Machine-learning estimates, not calculations

formula, theory, remark, work of separation [J/m²]
tetragonal germanium dioxide (100) grown on hexagonal tungsten disulfide (0001), ML-estimated r2SCAN+rVV10, -, 0.32
I41/amd YSi2(101) on I41md TaP(103), ML-estimated r2SCAN+rVV10, -, 2.38
cubic YbHg(110) grown on tungsten(110) (Im-3m), ML-estimated r2SCAN+rVV10, -, 2.93
Mo(110) on Mo5Si3(101) (W5Si3 structure), ML-estimated r2SCAN+rVV10, "this method has passed no lab check, and failed one on pairs that react", 4.67
tetragonal K2MgH4(001) grown on hexagonal molybdenum diselenide (0001), ML-estimated r2SCAN+rVV10, -, 0.29
cubic Na3OCl(110) grown on orthorhombic barium zinc oxysulfide (110), ML-estimated r2SCAN+rVV10, -, 1.18
P-6m2 TaN(10-10) on F-43m ZnS(100), ML-estimated r2SCAN+rVV10, this method failed a lab check: work of separation, 0.57
cubic cesium lead fluoride (100) grown on orthorhombic Ge2ON2(110), ML-estimated r2SCAN+rVV10, -, 0.96